Estimated by a model fitted to DFT

{"compound": "baddeleyite (zirconium oxide)", "system": "complex of the beryllium interstitial and tantalum incorporated on the zirconium sublattice", "method": "ML-estimated HSE06", "E_bind for Ta_Zr⁰ + Be_i⁰ ⇌ (Ta_Zr–Be_i)⁰ (energy released on pairing) [eV]": 0.3}